Calculated results with some random noise added

{"compound": "monoclinic hafnium dioxide", "system": "Mg–Sc defect pair (Mg(Hf)–Sc(Hf))", "method": "approximate HSE", "E(1-/3-) - E_VBM [eV]": 1.42}
{"compound": "theta-aluminium oxide", "system": "aluminum–oxygen divacancy (V(Al)–V(O))", "method": "approximate HSE", "E(1-/2-) - E_VBM [eV]": 5.34}